Within ML-r²SCAN, La5Ru2Ga (space group I4/mcm) is found to have a cohesive energy of 4.8 eV/atom.
Eu_Zn in CaZn2As2 (space group P-3m1) was studied in ML-HSE06 (remark: further charges may be stable), where its transition level below conduction band (+1/0) equals 1.0 eV.